Approximate values from a learned model for possibly hypothetical materials (not simulated directly)

When MgHf₂N₃ in #12 is calculated with ML-r2SCAN, the rigidity modulus is 175 GPa.

When Zn₂CoAg₂Sn₂GeRh₄ in #1 is calculated with ML-r2SCAN, the formation enthalpy is -0.25 eV per atom.

We ran ML-r2SCAN on a neutral vacancy on the C sublattice (V_{C}) in Pt₄C₇ in #2 (carbon-rich environment) and found that its formation energy E_f is 0.77 eV.

When Li3VO4 in I-42m is calculated with ML-r2SCAN, the formation enthalpy is -2.55 eV per atom.

We ran ML-r2SCAN on K₃Na₉I₈O₂ in #4 and found that its average electron effective mass is 0.36 m₀.

We ran ML-r2SCAN with HSE06 band edges on S vacancy in Cu2MgSiS4 in Pmn21 (remark: further charges may be stable) and found that its acceptor level (-1/0) above Ev is 2.24 eV.

When YbHf21Mn7Ga2N9 in P3m1 is calculated with ML-r2SCAN, quasi-harmonic to first order, the αV/3 at 300 K (r2SCAN) is 7.6 ×10⁻⁶ K⁻¹.

When Ti₃Be₄C₅ in #166 is calculated with ML-r2SCAN, the bulk resistivity at room temperature is 14.0 μΩ·cm.